Crystal & Space group & System & Method & Remark & Result \\
\hline
Nb$_3$Au (100) covered by AlN (10$\bar{1}$0), coincidence cell 2 & - & - & ML-r²SCAN+rVV10 & this method failed a lab check & interfacial work of separation 3.20 J/m2 \\
ordered Mg$_{0.5}$Cd$_{0.5}$SnP$_2$ & I$\bar{4}$ & substitutional aluminum on the magnesium site & ML-r²SCAN with HSE06 band edges & further charges may be stable & donor level (+/0) above E$_v$ 1.66 eV \\